Estimates, from a fitted model

For each compound: ML-estimated Debye temperature Θ_D [K]; ML-estimated energy of formation [eV/atom]; ML-estimated volume per atom [Å³ per atom]
Ge3La2Ni: 310 -0.85 22
Ti0.56In0.44: 312 -0.25 19.2
Mn0.32Hg0.68Te: 138 -0.30 31
LaFePO0.93F0.07 (P4/nmm, tetragonal): 359 -2.14 16.8
ErGe2IrMn2: 312 -0.61 16.5
Cs0.3Ba0.7Bi2: 130 -0.66 38
Nb0.71V0.29 (Im-3m, cubic): 288 -0.02 17.0
As3Na2: 233 -0.36 25
Mn2Nb2O4Se2Y: 304 -2.20 15.1
Cu(CoSe)2: 254 -0.26 16.0
CrI3Na3O4P3: 193 -1.55 23
Cu10Zn7: 315 -0.10 12.7
EuO6Sb2Y: 318 -2.63 15.8
B2ClF9: 220 -1.98 13.2
Ti2Re3Ge5: 391 -0.37 15.1
CaZrZn2Sb2O10: 467 -2.37 11.9
KO3Ru: 329 -1.39 14.1
Al8ErMn4: 491 -0.33 15.3
BaSe6V6: 273 -1.06 19.6
AsScSe4: 199 -0.79 25
Ag3SbSe4: 154 -0.15 26
Ba0.42Ni4Sb7.86Sn4.14: 268 -0.27 23
Ca2CuSi3: 443 -0.49 21
YbFeReRu: 237 -0.14 16.1
Ni0.89Pd0.11: 427 -0.03 11.4
F5GaZn: 407 -2.81 11.8
ScNi4B4: 618 -0.49 9.5
Ge2OsYb: 224 -0.52 18.0
GaSb0.93As0.07: 275 -0.22 28
Rh3SbSi: 275 -0.66 15.0
CEuSi2W2: 338 -0.40 16.0
Ce2Rh3Sn5: 243 -0.79 22